hexagonal NbN(101̄0) grown on cubic RhSi(110)
functional: ML-r2SCAN+rVV10
Φ(film) − Φ(substrate): 0.49 eV

VN₂F₄ (P1̄)
functional: ML-hybrid DFT (HSE06)
predicted smallest direct gap: 3.68 eV

CsNaSbClF6 (P21/m)
functional: ML-DFT (r2SCAN)
width of the largest phonon bandgap: 122 cm^-1

C₉H₂₇Si₄ (C2/c)
functional: ML-r2SCAN+rVV10 shifted to the HSE06 gap
Abbe no.: 44.0